# Properties predicted by machine learning (not first-principles results)

| crystal | symmetry | case | method | remark | result |
|---|---|---|---|---|---|
| InNb$_3$O$_9$ | P2$_1$/m | - | ML-r2SCAN+rVV10 | - | m$_e$* 1.3 mₑ |
| glassy Y$_{0.05}$Si$_{0.67}$B$_{0.28}$ | - | - | ML-r2SCAN meta-GGA | a learned potential made the glass | density (d) 4.1 g cm⁻³ |
| BaTi$_{0.75}$Sn$_{0.25}$O$_3$/LaSc$_{0.75}$Ga$_{0.25}$O$_3$ heterojunction on BaTiO$_3$(001) | - | - | an ML model of a dielectric-dependent hybrid+SOC | this method failed a lab check | conduction band offset of the second layer with respect to the first layer 3.0 eV |
| La$_2$MgTc$_2$P$_3$Rh$_4$ | Cmmm | - | ML-r2SCAN meta-GGA | - | plasma energy 3.0 eV |
| AgInP2Se6 | P-31c | S on Se's site, in the growth that favours it most | ML-r2SCAN+rVV10 with HSE06 band edges | further charges may be stable | defect formation energy at mid-gap 0.0 eV |
| HfC(001)–Pd(111) interface | - | - | ML-r2SCAN+rVV10 | this method failed a lab check | interface separation energy 3.3 J m⁻² |
| CsSCN | Pnma | interstitial H atom | ML-DD-RSH-CAM | further charges may be stable | acceptor ionization energy (0/−) 4.2 eV |
| HfNb$_2$Te$_6$(0001) surface | P-31m | - | ML-r2SCAN+rVV10 | - | work function Φ 4.8 eV |
| Fe$_8$Co$_3$Cu(116) surface | I4/mmm | - | ML-r2SCAN meta-GGA | - | γ$_{surf}$ 2.6 J m⁻² |
| glassy Ga$_{0.41}$In$_{0.22}$Te$_{0.25}$Se$_{0.12}$ | - | - | ML-r2SCAN+rVV10 | a learned potential made the glass | formation energy E$_f$ -0.2 eV atom⁻¹ |
| amorphous SiO2/HfO2 with an oxide layer of 75% Nb and 25% Na | - | - | ML-r2SCAN meta-GGA | a learned potential made the glass; this method failed a lab check; the HfO2 is largely crystalline | ΔV$_T$ -0.65 V |
| Ti$_3$AlC$_2$ deposited on CdSe(0001) | - | - | ML-r2SCAN with HSE06 band edges | this method failed a lab check | n-SBH -0.4 eV |
| TePtO$_2$ | R-3m | - | ML-r2SCAN+U | - | orientation-averaged linear expansion coefficient α(300 K) 7 ppm/K |
| Td-MoTe$_2$/1L-PtS$_2$ junction | - | - | ML-r2SCAN+rVV10 with HSE06 band edges | this method failed a lab check | n-SBH 0.7 eV |
| Ba$_4$Sr$_9$Ca$_2$ | P-1 | - | ML-r2SCAN meta-GGA | - | plasma energy 1.3 eV |
| Dy$_3$BaO$_2$(BH$_4$)$_2$Cl$_4$F | Pm | - | ML-r2SCAN+rVV10, averaged at 300 K | - | average hole effective mass 2.4 mₑ |